Machine-learning estimates for known or invented materials

amorphous Ta68Al16Si14Ti2 oxide / ML-r2SCAN meta-GGA (remark: a learned potential made the glass) / static dielectric constant 13.1
glassy Sb81Sn7Te12 / ML-r2SCAN meta-GGA (remark: a learned potential made the glass) / static dielectric constant 41.4
glassy Ag52Si48 / ML-r2SCAN meta-GGA (remark: a learned potential made the glass) / static dielectric constant 18.5
glassy As14Mg17Te69 / ML-r2SCAN meta-GGA (remark: a learned potential made the glass) / static dielectric constant 24.8
glassy Y0.67Hf0.33O1.665 / ML-r2SCAN meta-GGA (remark: a learned potential made the glass) / static dielectric constant 19.0
glassy K0.67Ta0.33O1.16 / ML-r2SCAN meta-GGA (remark: a learned potential made the glass) / static dielectric constant 10.2
glassy Zn0.47Sn0.2Ga0.18Si0.15O1.44 / ML-r2SCAN meta-GGA (remark: a learned potential made the glass) / static dielectric constant 11.7
glassy Si0.59Al0.23Y0.18O1.795 / ML-r2SCAN meta-GGA (remark: a learned potential made the glass) / static dielectric constant 6.84